These calculated values have been blurred a little, so none is exact

[approximate HSE06] m-ZrO2, germanium on the zirconium site beside aluminum on the zirconium site: location of ε(-1/-3) above the valence band edge = 3.89 eV
[approximate HSE06] α-Al2O3 (space group R-3c), Al vacancy (remark: v_Al(+3) can rearrange into a lower defect; the host may rearrange around v_Al(+3); v_Al(+2) can rearrange into a lower defect; the host may rearrange around v_Al(+2); v_Al can rearrange into a lower defect): transition level above valence band (+3/+2) = 0.2 eV
[approximate HSE06] 2H-AlN, S_N-S_N complex: transition level above valence band (+1/0) = 5.37 eV
[approximate HSE06] HfZrO4 (space group Pc), N_O-Sc_Hf complex, an ordered alloy: thermodynamic +3/+2 level above the valence band = 1.87 eV
[approximate HSE06] monoclinic HfO2, complex of substitutional Sn on the Hf site and N at an interstitial site at nearest-neighbour separation (remark: Sn_Hf–N_i(+5) may not be converged): transition level above valence band (+5/+3) = 0.05 eV